Formula  Symmetry  System  Functional  Ionization energy [eV]
InMoTe3  P-31m  (0001) face  ML-r2SCAN+rVV10  5.03
SiSeS  P3_221  (01-12) face  ML-r2SCAN+rVV10  6.14